Source of all values: a machine-learned model estimating the named method's output, not calculations or measurements. Some random noise has been added.

Applied to cuprite Cu2O with the H_i defect sitting right next to the Pt-on-Cu substitution (remark: all defects neutral), surrogate HSE06 gives the defect-pair binding energy as 1.5 eV.
Question: For P on the O sublattice and a single Ti vacancy on neighbouring sites in anatase TiO2, what is the binding energy (separated minus paired, all defects neutral) in surrogate HSE06? Answer: about 6.6 eV.
System: one Ca atom in place of a host Al atom and P occupying one Al site side by side in wurtzite AlN (remark: all defects neutral); functional: surrogate HSE06; binding energy: 4.8 eV.
We consider S substituting for O and the Hf_i defect on neighbouring sites in zircon, ZrSiO4, for which the surrogate HSE06 pair binding energy (energy of the isolated neutral defects minus that of the neutral pair) is 0.4 eV.
For the complex binding energy (sum of the two neutral formation energies minus that of the neutral pair) for the P vacancy directly beside B at an interstitial site in InP, the surrogate HSE06 value is about 3.22 eV.
Within the surrogate HSE06 approximation, the neutral-pair binding energy (positive when the pair is more stable than its separate neutral parts) for crystalline InGaZnO4, with Ga and Zn ordered in rows containing a vacant In site and Co substituting for Ga as nearest neighbours takes the value 0.6 eV.
If surrogate HSE06 is used for Mn at an interstitial site next to substitutional Pd on the Hf site in monoclinic HfO2 (remark: all defects neutral), the resulting pairwise binding energy is 5.9 eV.
The pairwise binding energy for a single P atom replacing O adjacent to the Cl-on-O substitution in SnO (P4/nmm) (remark: all defects neutral), according to surrogate HSE06, is about 1.4 eV.
The short answer is that the surrogate HSE06 pair binding energy for an interstitial Sc atom next to Mn at an interstitial site in monoclinic HfO2 (remark: all defects neutral) is 0.2 eV.
The defect binding energy (pair and separate parts all uncharged, positive means bound) for CaF2 containing Au occupying one Ca site and substitutional C on the Ca site as nearest neighbours, according to surrogate HSE06, is 5.66 eV.
At the surrogate HSE06 level, the pair dissociation energy (energy needed to split the neutral pair into isolated neutral defects) for the Si_O substitutional defect adjacent to the Li_i defect in rutile SnO2 is about -0.4 eV.
Evaluating the pair binding strength (energy by which the neutral pair lies below its separate neutral constituents) for a pair of adjacent defects in zinc-blende GaSb comprising a single Al atom replacing Ga and the Pd interstitial with surrogate HSE06 gives 0.5 eV.
Evaluating the binding energy (drop in energy from two distant neutral defects to one neutral pair) for the nearest-neighbour configuration of an extra O atom between lattice sites and Cd occupying one Ga site in GaSb (F-43m) with surrogate HSE06 gives about 0.63 eV.
The pairing energy (isolated neutral defects minus neutral pair, positive if bound) for one Te atom in place of a host N atom and P at a site normally held by Si in adjacent positions in the β-Si3N4 lattice, according to surrogate HSE06, is about 1.9 eV.
For the nearest-neighbour pair of Re occupying one Al site and substitutional Ta on the Al site in Al2O3 (C2/m), surrogate HSE06 gives the binding energy (separated minus paired, all defects neutral) as 0.67 eV.
In surrogate HSE06, the binding energy associated with a complex of Be substituting for Sn and a single Sn vacancy at nearest-neighbour separation in rutile SnO2 (remark: all defects neutral) is 2.4 eV.
If surrogate HSE06 is used for a single vanadium interstitial paired with B substituting for Ti at nearest-neighbour distance in TiO2 (P42/mnm), the resulting association energy (energy released on pairing, with all species neutral) is 4.4 eV.
